Estimates from a network trained on simulations for real and hypothetical materials

- CuInCdMg12Sb [P4mm]: ML-r²SCAN relative change in magnetic moment per unit volumetric strain, (dM/M)/(dV/V) 1.35
- Pt4Mo [Immm]: ML-r²SCAN relative change in magnetic moment per unit volumetric strain, (dM/M)/(dV/V) 7.01